formula, space group, method, bulk modulus [GPa]
Ge26H20N4O18Y2, "P-1, no. 2", ML-r2SCAN+rVV10, 24
K7Rb2In9Sb17, "P4_2/mnm, no. 136", ML-r2SCAN+rVV10, 26
SrLaTa8B2, "Pbam, no. 55", ML-r²SCAN, 107
Sr5PtIn2, "Pbam, no. 55", ML-r²SCAN, 27